Estimates, from a fitted model

The ML-estimated ΔH_f of AgEr(MoO4)2 is on the order of -2.21 eV/atom.
The ML-estimated ΔH_f of Fe4S (P-421c, no. 114) is on the order of -0.07 eV/atom.
The ML-estimated ΔH_f of NdCd2 is on the order of -0.41 eV/atom.
The ML-estimated ΔH_f of LiFeS2 is on the order of -0.83 eV/atom.
The ML-estimated ΔH_f of CaNb8 is on the order of 0.01 eV/atom.
The ML-estimated ΔH_f of Er2Y5Si3C4B4 is on the order of -0.76 eV/atom.